| crystal | method | interface dipole [eV] |
|---|---|---|
| film of Sc2O2S(0001) [P63/mmc] on GaAs(100) [F-43m] | ML-r2SCAN+rVV10 | -0.72 |
| film of ZnSnAs2(100) [I-42d] on LiC(112) [Immm] | ML-r2SCAN+rVV10 | 1.10 |
| Fm-3m SrO(100) on Fm-3m CaF2(111) | ML-r2SCAN+rVV10 | -0.58 |
| film of HfO2(111) [Fm-3m] on La2O2Te(103) [I4/mmm] | ML-r2SCAN+rVV10 | 0.62 |
| F-43m YNiSb(110) on F-43m LiZnN(110) | ML-r2SCAN+rVV10 | 0.66 |
| film of RbO(001) [Immm] on ZnS(10-10) [P63mc] | ML-r2SCAN+rVV10 | -1.98 |
| film of NdS(100) [Fm-3m] on ScAl3N4(010) [Cm] [wurtzite (11-20)] | ML-r2SCAN+rVV10 | -0.33 |
| film of CdTe(100) [F-43m] on Si(110) [Fd-3m] | ML-r2SCAN+rVV10 | -0.46 |
| R-3m Bi2GeTe4(0001) on Fdd2 Au2O3(010) | ML-r2SCAN+rVV10 | -1.35 |
| film of ZrRh3(110) [Pm-3m] on NaMgF3(101) [Pnma] | ML-r2SCAN+rVV10 | 0.99 |
| P21/c HfO2(11-1) on Pmc21 InGaN2(010) [wurtzite (10-10)] | ML-r2SCAN+rVV10 | 0.25 |
| P-4m2 InGaSb2(100) [zincblende (110)] on Fm-3m HfO2(110) | ML-r2SCAN+rVV10 | 1.47 |
| Fm-3m Ca(111) on P-3m1 MgI2(0001) | ML-r2SCAN+rVV10 | 0.41 |
| film of Nb3Si2(110) [P4/mbm] on Cs2ZrCl6(110) [Fm-3m] | ML-r2SCAN+rVV10 | 0.86 |
| Pca21 HfO2(100) on C2/m MgV2O6(10-1) | ML-r2SCAN+rVV10 | 0.32 |
| film of HgCdTe2(100) [P-4m2] [zincblende (110)] on BaTiO3(110) [P4mm] | ML-r2SCAN+rVV10 | 0.70 |
| film of SrTiO3(100) [Pm-3m] on AgAlTe2(101) [I-42d] | ML-r2SCAN+rVV10 | -1.26 |
| Fm-3m PrH2(110) on I41/a BaAu2O4(112) | ML-r2SCAN+rVV10 | -3.21 |
| Pnma Sb2S3(100) on P-3m1 CaMg2N2(0001) | ML-r2SCAN+rVV10 | 1.16 |
| film of Ba2ZnSb2(010) [Ibam] on Cs2ZrCl6(110) [Fm-3m] | ML-r2SCAN+rVV10 | -0.67 |
| film of PbSe(111) [Fm-3m] on La2O3(110) [Ia-3] | ML-r2SCAN+rVV10 | 1.53 |
| film of LaCrO3(100) [Pnma] on Sr2PdF6(100) [Cmce] | ML-r2SCAN+rVV10 | -0.09 |
| film of NiSi(001) [Pnma] on AlInP2(100) [P-4m2] [zincblende (110)] | ML-r2SCAN+rVV10 | -0.26 |
| Fdd2 TiP2S6(110) on Fm-3m KF(100) | ML-r2SCAN+rVV10 | 0.42 |
| film of Pd4S(100) [P-421c] on RbBr(110) [Fm-3m] | ML-r2SCAN+rVV10 | 1.67 |
| Fd-3m ZnAl2O4(110) on P42/mnm MnF2(110) | ML-r2SCAN+rVV10 | 0.04 |
| Immm Li2PdO2(001) on F-43m CdSe(100) | ML-r2SCAN+rVV10 | -1.11 |
| film of Ru(10-10) [P63/mmc] on YNiSb(100) [F-43m] | ML-r2SCAN+rVV10 | 1.17 |
| film of TiO2(101) [I41/amd] on Cu2SiS3(010) [Cc] | ML-r2SCAN+rVV10 | -0.37 |
| film of PrN(100) [Fm-3m] on GeAsSe(001) [Pnna] | ML-r2SCAN+rVV10 | -1.23 |
| film of Nb2C(201) [Pnma] on ZnAl2O4(100) [Fd-3m], fit 3 | ML-r2SCAN+rVV10 | -1.41 |
| film of AcH2(110) [Fm-3m] on SiC(110) [F-43m] | ML-r2SCAN+rVV10 | -3.28 |